* GeTa$_2$S$_7$ (No. 5): ML-r²SCAN shear modulus 14.8 GPa
* Ga(010) on KCl(110) (rock salt structure): ML-r2SCAN+rVV10 with HSE06 band edges electron barrier height 2.83 eV
* LaGaO3/PbTiO3 on BaSn0.5Ge0.5O3(001): an ML model of a dielectric-dependent hybrid + SOC (remark: this method failed a lab check) conduction-band edge of PbTiO$_3$ above that of LaGaO$_3$ -1.93 eV
* Sr5Ir3 (P4/ncc), (102) surface: ML-r²SCAN surface energy σ 0.62 J m⁻²